Formula & Theory & Remark & Conduction band offset ΔEc (positive if lower in the first layer) [eV] \\
\hline
In0.5Ga0.5As0.5Sb0.5/In0.0625Al0.9375As on GaSb(001) & ML-HSE06 with spin–orbit coupling & this method failed a lab check & 0.44 \\